Al host with Cd solute at T = 550 K by ML-DFT (r2SCAN) -> grain boundary segregation free energy -0.4 eV